Machine-learning estimates, not calculations

With ML-predicted r2SCAN, we obtain for vacancy-mediated Se_O (V_O partner), q = +2 in Al2O3 (corundum) a migration enthalpy of 2.76 eV. With estimated r2SCAN, we obtain for vacancy-mediated Fe diffusion in SiC [F-43m] (3C, on C's site, paired with a vacancy of C, charge +1) a long-range migration barrier of 5.63 eV.